Calculated results with some random noise added

At the approximate HSE06 level, the 1NN complex of interstitial H with substitutional Si on the Hf site in monoclinic HfO2 shows a binding energy with pair and constituents neutral of 1.82 eV.